{"formula": "YbBi₂O₄I (101)", "sg": "#123", "xc": "ML-r²SCAN", "surface energy [J/m^2]": 0.61}
{"formula": "C₆H₁₈CaN₂O₇", "sg": "#15", "xc": "ML-HSE", "predicted energy band gap [eV]": 6.64}
{"formula": "V₁₆SiC₄", "sg": "#12", "xc": "ML-r²SCAN", "heat of formation [eV/atom]": -0.39}
{"formula": "K (110) on a TiO₂ (001) (anatase structure) substrate", "xc": "ML-r2SCAN+rVV10", "remark": "this method failed a lab check", "ideal work of separation (W_sep) [J/m^2]": 1.10}
{"formula": "Mo5Si3 on GaAs(001)", "xc": "ML-r2SCAN with HSE06 band edges", "remark": "this method failed a lab check", "n-SBH [eV]": 0.67}
{"formula": "ZrTe₂ contact to single-layer MoS₂", "xc": "ML-r2SCAN+rVV10 with HSE06 band edges", "remark": "this method failed a lab check", "n-SBH [eV]": 0.82}
{"formula": "Ba8Rh3O", "sg": "R-3m", "xc": "ML-r2SCAN+rVV10", "bulk modulus B [GPa]": 14.9}
{"formula": "Zr₅Te₄/Si (110) metal-semiconductor junction, with interfacial Zn", "xc": "ML-r2SCAN with HSE06 band edges", "remark": "this method failed a lab check", "n-SBH [eV]": 0.44}
{"formula": "amorphous Ge29S31Te40", "xc": "an ML model of a learned potential", "density [g/cc]": 4.24}
{"formula": "Cd (0001) on an YVO₄ (100) (zircon type) substrate", "xc": "ML-r2SCAN+rVV10", "remark": "this method failed a lab check", "ideal work of separation (W_sep) [J/m^2]": 0.47}
{"formula": "BaTc(PO₄)₂", "sg": "#12", "xc": "ML-r²SCAN", "shear modulus of elasticity [GPa]": 41.0}
{"formula": "AlGaSb (25% Al)–InSb heterointerface (substrate: InSb(001))", "xc": "ML-HSE06 + SOC", "remark": "this method failed a lab check", "conduction band offset (second layer relative to the first layer) [eV]": -0.09}
{"formula": "amorphous Sr67Al19La14 oxide", "xc": "ML-r²SCAN", "remark": "a learned potential made the glass", "static relative permittivity": 14.6}
{"formula": "Gd₃Mo₇Sn₃", "sg": "#176", "xc": "ML-r²SCAN", "plasma frequency ω_p [eV]": 2.37}
{"formula": "amorphous Te₇₁Se₂₄Sb₅", "xc": "ML-r2SCAN+rVV10", "remark": "a learned potential made the glass", "modulus of elasticity in tension [GPa]": 18.3}
{"formula": "BaZnAsF", "sg": "#129", "case": "La(Ba)", "xc": "ML-r2SCAN with HSE06 band edges", "remark": "further charges may be stable", "ε(1+/0) − E_v [eV]": 1.05}